Values estimated by a neural network for possibly hypothetical materials.

Crystal, Symmetry, System, Method, Remark, Result
Ca8Mg2Al9Au4O4(310) surface, No. 44, -, ML-DFT (r2SCAN), -, WF 3.24 eV
amorphous 42TeO2–35.4PbO–10.5Al2O3–12.2ZrO2 (mol%), -, -, ML-r2SCAN+rVV10, a learned potential made the glass, ΔE_form -1.85 eV per atom
film of NiO (100) on Ca2Ge (001), -, -, ML-r2SCAN+rVV10, this method failed a lab check, ideal work of separation 1.32 J m⁻²
Mg3OC(10-10) surface, No. 194, from the bulk band edges, ML-hybrid DFT (HSE06), -, VBM depth below vacuum 3.79 eV
ZnMoN2, No. 160, temperature: 300, ML-DFT (r2SCAN), -, "isotope-pure κ_ph at T = 300 K, averaged over directions (BTE, r2SCAN) 18.9 W/m·K"
Sr5(AsO4)3F apatite, -, "interstitial strontium diffusion, ion charge: 2, path: the easiest", ML-HSE06 on a learned potential's paths, -, migration energy barrier 1.04 eV
CsBa3Si4(101) surface, No. 59, -, ML-DFT (r2SCAN), -, surface energy σ 0.40 J m⁻²
Mg2Cd8Ge3La17, No. 4, -, ML-r2SCAN+rVV10, -, rigidity modulus 20.2 GPa